Approximate values: calculated results with some random noise added.

Estimated E_b for (N_O-Si_Ga)[0] formed from N_O[1-] + Si_Ga[1+] (positive = bound) for the (Si_Ga–N_O) defect complex in beta-Ga₂O₃ (approximate PBE0): 0.27 eV.
The approximate HSE06 data give the highest TS energy among impurity hops for V_Ti-mediated Ga_Ti diffusion in anatase TiO₂ (net charge -5) (remark: The guest and the vacancy have formal charges of one sign, so they may repel, and be kept together only by the definition) as 2.07 eV.
Approximate r2SCAN+rVV10 with HSE06 band edges predicts the electron injection barrier for monolayer SnO on Mo(100) (remark: the sheet didn't stay whole; this method failed a lab check: a barrier's change between two contacts, against spectra) to be about 2.4 eV.
Density functional theory with approximate HSE06 puts the ε(2+/3+) − E_v for F on O's site next to La on Al's site in alpha-Al2O3 (R-3c) (remark: the host may rearrange around F_O–La_Al(+3)) at 0.1 eV.
Approximate r2SCAN 3D migration barrier for interstitial hydrogen (Hᵢ) diffusion in zinc-blende ZnTe (singly positive): 0.46 eV.
Note on a PtSTe/SnS van der Waals heterostructure: conduction-band edge of PtSTe above that of SnS with approximate r2SCAN+rVV10 with HSE06 band edges is about -0.68 eV.
Property: E_b for (Mg_B-V_N)[0] formed from Mg_B[1-] + V_N[1+] (positive = bound); system: the (V_N–Mg_B) defect complex in BN (F4̄3m) (remark: v_N can rearrange into a lower defect); approximate r2SCAN value: about 3.32 eV.
We consider ReTi deposited on HfO₂ (remark: a learned potential made the glass), for which the approximate r2SCAN ideal work of separation with unrelaxed surfaces is 4.12 J m⁻².
[approximate r2SCAN+rVV10 with HSE06 band edges] The conduction-band edge of Al₂O₃ above that of CdSe for C2/m Al2O3(100) on F-43m CdSe(110) is 2.42 eV.
In the approximate r2SCAN+rVV10 with HSE06 band edges description of the orthorhombic SrGd₂O₄(100)/monoclinic Y₂SiO₅(101̄) heterointerface (remark: 4f levels left out), the valence-band edge of SrGd₂O₄ above that of Y₂SiO₅ is 1.93 eV.
Property: 3D migration barrier; system: V_Si-mediated N_Si diffusion in diamond-cubic Si (singly negative, unpaired electrons: 2); approximate HSE06 value: about 2.54 eV.
With exchange and correlation described by approximate HSE06 with spin–orbit coupling, the conduction-band edge of AlAs above that of Al₀.₅₆₂₅Ga₀.₄₃₇₅As for the Ga₀.₄₃₇₅Al₀.₅₆₂₅As/AlAs heterojunction (substrate: GaAs(001)) is about -0.47 eV.
Estimated valence-band edge of CaSO₄ above that of LuN for the orthorhombic CaSO₄(010)/B1 LuN(100) heterointerface (approximate r2SCAN+rVV10 with HSE06 band edges): about -4.89 eV.
